crystal, symmetry, case, theory, remark, result
fcc Ni(111) deposited on cubic AlP(110), -, -, ML-r²SCAN+rVV10, this method failed a lab check, work of separation 2.6 J/m²
K2P2S6, Immm, -, ML-r²SCAN, -, static dielectric constant 7
FeY10Si2Ge6Sb2, "P1, triclinic", -, ML-r²SCAN, -, phonon-limited resistivity at 300 K 117 μΩ cm
"orthorhombic NaAlF4(010) grown on stannite-type Cu2CdGeTe4(110), lattice match 2", -, -, ML-r²SCAN+rVV10 with HSE06 band edges, -, valence offset (film less substrate) -4.9 eV
HgZnTe2, P-4m2, -, ML-HSE, -, electronic permittivity 9
CaYNi4Al2 intermetallic, "P-6m2, hexagonal", "one calcium and one yttrium atom with their lattice sites swapped, charge: 0", ML-r²SCAN, -, energy to exchange two nearby atoms 0.2 eV
CuSeS, Pnma, (100) surface, ML-r²SCAN+rVV10, -, surface energy 0.4 J/m²
"Ba0.5Sr0.5TiO3/SrSnO3 heterojunction, pseudomorphic on La0.5Y0.5ScO3(001)", -, -, an ML model of a dielectric-dependent hybrid with spin–orbit coupling, this method failed a lab check, electron barrier from the first layer into the second 0.2 eV
ordered BeTe0.5Se0.5, "P3m1, trigonal", "vacancy on the Se sublattice, defect formation energy minimized over growth conditions", ML-r²SCAN+rVV10 with HSE06 band edges, further charges may be stable, formation energy with Fermi level in mid gap 3.2 eV
P4/nmm SnO(001) on Cm InGa3N4(010) [wurtzite (11-20)], -, -, ML-r²SCAN+rVV10 with HSE06 band edges, -, valence offset (film less substrate) 1.1 eV
"InP/InGaP (81.25% In) heterojunction, pseudomorphic on AlAs(001)", -, -, ML-HSE06 with spin–orbit coupling, this method failed a lab check, hole barrier from the first layer into the second 0.1 eV
rhombohedral GeSb2Te4(0001) grown on tetragonal ZnCN2(110), -, -, ML-r²SCAN+rVV10 with HSE06 band edges, -, valence offset (film less substrate) 2.2 eV
monolayer antimonene on Cu(110), -, -, ML-r²SCAN+rVV10, -, unrelaxed work of separation 1.3 J/m²
(71-1)-oriented MgSi2O5 surface, "C2/c, monoclinic", from the bulk band edges, ML-HSE, -, ionization energy 8.7 eV
barium cobalt uranium oxide (Ba2CoUO6), "Fm-3m, cubic", at a temperature of 300 K, ML-r²SCAN+U, -, isotopically pure lattice thermal conductivity 4 W/(m K)
"AlSb/Si0.78125Ge0.09375Sn0.125 heterojunction, pseudomorphic on GaSb(001)", -, -, ML-HSE06 with spin–orbit coupling, this method failed a lab check, electron barrier from the first layer into the second -1.1 eV
sodium hafnium titanium carbide (NaHfTi2C4), "R3, rhombohedral", -, ML-r²SCAN, -, shear modulus 82 GPa
manganese cobalt silicide (Mn3Co2Si5), "P3m1, trigonal", -, ML-r²SCAN, -, estimated band gap 0.0 eV
BaNb2O(P4O13)(P2O7), C2/m, "(110) surface, from the bulk band edges", ML-HSE, -, ionization energy 10.2 eV
thorium nickel silicide (ThNi2Si2), "I4/mmm, tetragonal", -, ML-r²SCAN, -, formation energy -0.9 eV per atom
amorphous HfSiO4/MgPt interface, -, -, ML-r²SCAN, a learned potential made the glass, unrelaxed work of separation 1.5 J/m²
V6Pd3RuPt4 intermetallic, "P4/mmm, tetragonal", -, ML-r²SCAN, -, bulk modulus 211 GPa
hexagonal YB2(10-11) deposited on monoclinic Ta2O5(100), -, -, ML-r²SCAN+rVV10, this method failed a lab check, work of separation 1.8 J/m²
"CdSeTe (18.75% Te)/HgZnTe (18.75% Hg) heterojunction, pseudomorphic on ZnTe(001)", -, -, ML-HSE06 with spin–orbit coupling, this method failed a lab check, electron barrier from the first layer into the second 0.9 eV